crystal, functional, remark, static dielectric constant ε0
Bi41Ta31Se28 glass, ML-r2SCAN, a learned potential made the glass, 25
59Al2O3·41Ta2O5 glass, ML-r2SCAN, a learned potential made the glass, 12
Si37N26H37 glass (density 2.219 g/cm³), ML-r2SCAN, a learned potential made the glass, 7.1
amorphous B68Bi32 oxide, ML-r2SCAN, a learned potential made the glass, 11